Surrogate-model predictions

crystal & method & remark & result \\
\hline
Ge(111)/KNdTe₂(0001) junction & surrogate r2SCAN+rVV10 & - & work per unit area to separate the interface into two free surfaces 0.37 J m-2 \\
hexagonal MoS₂(0001)/KTbS₂(0001) junction & surrogate r2SCAN+rVV10 & - & work per unit area to separate the interface into two free surfaces 0.25 J m-2 \\
Sc(0001) coating on LaPO₄(010) (monazite structure) & surrogate r2SCAN+rVV10 & this method failed a lab check: a work of adhesion's change between two substrates & reversible work per unit area to separate the interface into two free surfaces 1.11 J m-2 \\
monoclinic BiVO₄(010)/SiO₂(001) (I4̄2d) junction & surrogate r2SCAN+rVV10 & - & work per unit area to separate the interface into two free surfaces 2.44 J m-2 \\
Pb₂OClF(010)/AlInAs₂(001) [zincblende (100)] junction & surrogate r2SCAN+rVV10 & - & work per unit area to separate the interface into two free surfaces 0.49 J m-2 \\
Ru(0001) coating on Si-terminated CoSi(111) (FeSi structure) & surrogate r2SCAN+rVV10 & this method has passed no lab check, and failed one on pairs that react & reversible work per unit area to separate the interface into two free surfaces 4.35 J m-2 \\
CuMnAs(100)/Nb₂₁S₈(110) junction & surrogate r2SCAN+rVV10 & - & work per unit area to separate the interface into two free surfaces 2.9 J m-2 \\
R32 Ni3Se2(10-11) on Pm-3m BaSnO3(110) & surrogate r2SCAN+rVV10 & this method failed a lab check: work of separation & work per unit area to separate the interface into two free surfaces 0.99 J m-2 \\
MgPd(110)/MgAl₂O₄(110) junction & surrogate r2SCAN+rVV10 & this method failed a lab check: work of separation & work per unit area to separate the interface into two free surfaces 1.42 J m-2 \\
SrCN₂(112̄0)/rhombohedral MoS₂(0001) junction & surrogate r2SCAN+rVV10 & - & work per unit area to separate the interface into two free surfaces 0.4 J m-2 \\
Nb(110) coating on YSi(111) (CrB structure) & surrogate r2SCAN+rVV10 & this method has passed no lab check, and failed one on pairs that react & reversible work per unit area to separate the interface into two free surfaces 2.91 J m-2 \\
Mg(0001) on Na2O(111) (antifluorite structure) & surrogate r2SCAN+rVV10 & this method failed a lab check: a work of adhesion's change between two substrates & reversible work per unit area to separate the interface into two free surfaces 0.28 J m-2 \\